Estimated by a model fitted to DFT

rutile SnO2 [P42/mnm], Cl on O's site next to Si on Sn's site / ML-estimated HSE06 hybrid DFT / binding energy (positive if they attract) (Fermi level at the valence band's top): 0.34 eV
quartz (SiO2) [P3_221], defect pair of a Be substitutional on Si and Cu in an interstitial position / ML-HSE06 hybrid DFT / binding energy (positive if they attract) (Fermi level at the valence band's top): 1.44 eV
wurtzite GaN, defect pair of a B substitutional on Ga and a Zr substitutional on Ga / estimated HSE06 hybrid DFT / binding energy (positive if they attract) (between neutral defects): 0.16 eV
monoclinic HfO2 [P21/c], Nb on Hf's site next to interstitial Fe / ML-predicted HSE06 hybrid DFT / binding energy (positive if they attract) (Nb_Hf(+1) + Fe_i(+2) → Nb_Hf–Fe_i(+3)): -0.23 eV
rutile GeO2 [P4_2/mnm], defect pair of a N substitutional on O and a W substitutional on Ge / ML-HSE06 hybrid DFT / binding energy (positive if they attract) (between neutral defects): 2.11 eV
wurtzite AlN [P6_3mc], defect pair of a W substitutional on Al and a N self-interstitial / estimated HSE06 hybrid DFT / binding energy (positive if they attract) (Fermi level at the valence band's top): -2.35 eV
4H-SiC [P6_3mc], defect pair of a Pd substitutional on C and a S substitutional on C / ML-estimated HSE06 hybrid DFT / binding energy (positive if they attract) (Pd_C(0) + S_C(+2) → Pd_C–S_C(+2)): 0.22 eV
beta-Si3N4 [P6_3/m], defect pair of a Mn substitutional on Si and a Si self-interstitial / surrogate HSE06 hybrid DFT / binding energy (positive if they attract) (Mn_Si(0) + Si_i(+2) → Mn_Si–Si_i(+2)): 1.19 eV
cuprite (Cu2O), defect pair of a B substitutional on Cu and a Cl substitutional on O / ML-HSE06 hybrid DFT / binding energy (positive if they attract) (Fermi level at the valence band's top): -0.78 eV
zinc-blende Si0.5Ge0.5 [F-43m], defect pair of a B substitutional on Ge and a Ta substitutional on Si, ordered alloy / ML-predicted HSE06 hybrid DFT / binding energy (positive if they attract) (B_Ge(-1) + Ta_Si(+1) → B_Ge–Ta_Si(0)): 0.53 eV
MgO [Fm-3m], Ca on Mg's site next to Na on Mg's site / ML-estimated HSE06 hybrid DFT / binding energy (positive if they attract) (Ca_Mg(0) + Na_Mg(-1) → Ca_Mg–Na_Mg(-1)): -0.03 eV
cubic BAs [F-43m], defect pair of antisite As on the B sublattice and a B monovacancy / ML-estimated HSE06 hybrid DFT / binding energy (positive if they attract) (As_B(+2) + v_B(-1) → As_B–v_B(+1)): 1.64 eV
hexagonal La2O3 [P-3m1], defect pair of a Hf substitutional on La and a Hf substitutional on La / ML-estimated HSE06 hybrid DFT / binding energy (positive if they attract) (Hf_La(+1) + Hf_La(+1) → Hf_La–Hf_La(+2)): 0.28 eV
α-Al2O3 [R-3c], Zr on Al's site next to interstitial Cu / surrogate HSE06 hybrid DFT / binding energy (positive if they attract) (Zr_Al(+1) + Cu_i(+2) → Zr_Al–Cu_i(+3)): -0.69 eV
tungstenite (WS2) [P6_3/mmc], defect pair of a Ni substitutional on W and a Se substitutional on S / ML-estimated HSE06 hybrid DFT / binding energy (positive if they attract) (Ni_W(-2) + Se_S(0) → Ni_W–Se_S(-2)): 0.02 eV
sinoite (Si2N2O), defect pair of an In substitutional on Si and a Ti substitutional on Si / estimated HSE06 hybrid DFT / binding energy (positive if they attract) (In_Si(+1) + Ti_Si(0) → In_Si–Ti_Si(+1)): 0.37 eV